Surrogate-model predictions

crystal, theory, remark, work of separation [J/m²]
P63/mmc NiSb(0001)/I4/mcm SrS2(112) junction, ML-r2SCAN+rVV10, this method failed a lab check: work of separation, 1.7
P4/mbm Ta3B2(110)/I41/a SrAu2O4(112) junction, ML-r2SCAN+rVV10, this method failed a lab check: work of separation, 6.13
P63/mmc Ti(10-10) on P-3m1 Ni2In3(10-10), ML-r2SCAN+rVV10, -, 3.68
Imma BaAg2(112)/Fm-3m Ir(100) junction, ML-r2SCAN+rVV10, -, 2.98
P63/mmc Tc(10-11)/Imm2 SrSi6N8(010) junction, ML-r2SCAN+rVV10, this method failed a lab check: work of separation, 2.77
Fm-3m DyH2(110)/R-3m B6O(01-12) junction, ML-r2SCAN+rVV10, this method failed a lab check: work of separation, 2.96
P4132 Nb3Al2C(100)/P4/mmm CoPt(001) junction, ML-r2SCAN+rVV10, -, 4.37
Fm-3m HoN(100) on P63mc CdSe(11-20), ML-r2SCAN+rVV10, -, 0.55
Im-3m Fe(110)/I-42d ZnSiAs2(101) junction, ML-r2SCAN+rVV10, this method failed a lab check: work of separation, 1.99
Pm-3m SrHg(100)/I4/m Hf5Te4(110) junction, ML-r2SCAN+rVV10, -, 1.12
Cmcm Pd3Te2(021)/P63/mmc Ti(10-11) junction, ML-r2SCAN+rVV10, -, 3.71
Fm-3m Co(111) on R-3c InF3(01-12), ML-r2SCAN+rVV10, this method failed a lab check: work of separation, 0.96
Pm-3m VRh3(110)/C2/m Ni3Sn4(001) junction, ML-r2SCAN+rVV10, -, 3.54
R-3m KNdS2(0001)/P-3m1 Li2CeN2(0001) junction, ML-r2SCAN+rVV10, -, 0.37
Fm-3m K2Te(110) on Fm-3m LiI(100), ML-r2SCAN+rVV10, -, 0.31
Pm-3m HoHg(111)/P42/mnm CoGa3(001) junction, ML-r2SCAN+rVV10, -, 2.8
interface between CuZn(110) and orthorhombic perovskite-structured SrHfO3(001), ML-r2SCAN+rVV10, this method failed a lab check: a work of adhesion's change between two substrates, 1.06
Cmcm ScGe(001)/Cmcm CrB(010) junction, ML-r2SCAN+rVV10, -, 3.7
P6/mmm TaB2(10-12)/Fm-3m PbSe(111) junction, ML-r2SCAN+rVV10, this method failed a lab check: work of separation, 1.89
R-3m NaHoS2(0001)/P-3m1 CaMg2Sb2(0001) junction, ML-r2SCAN+rVV10, -, 0.67
Fm-3m Ac(111) on P42/mnm RuO2(101), ML-r2SCAN+rVV10, -, 4.09
R-3m Bi2Te2S(0001) on P21/m PbTi3O7(100), ML-r2SCAN+rVV10, -, 0.29
Fm-3m YB12(111)/P63/mmc BN(0001) junction, ML-r2SCAN+rVV10, this method failed a lab check: work of separation, 0.34
Cmc21 MoP2(111) on P63/mmc MoSe2(0001), ML-r2SCAN+rVV10, this method failed a lab check: work of separation, 0.45